However they are worded, all statements below give machine-learned estimates of the named method's results, not calculations or measurements. Some random noise has been added.

Method: ML-estimated r2SCAN; property: segregation energy (final minus initial energy as the dopant leaves the semiconductor interior for the best interface site); structure: the Zn-on-Si substitution at the plane of contact between ZrGa and Si(110) (remark: an idealized interface); value: about -2.3 eV.
Turning to an extra Na atom between lattice sites at the interface between Er5Si3 (Mn5Si3 type) and Si(001) (remark: an idealized interface), the ML-estimated r2SCAN interfacial segregation energy amounts to -1.5 eV.
The value we adopt for the ML-estimated r2SCAN segregation energy per dopant atom of the As_Si substitutional defect at the plane of contact between ZrGe (FeB type) and Si(001) (remark: an idealized interface) is -1.5 eV.
The ML-estimated r2SCAN result for the best-site segregation energy (interface minus semiconductor interior) of the Be-on-Si substitution at the boundary between Si(110) and a film of HfGe2 (remark: an idealized interface) is -1.4 eV.
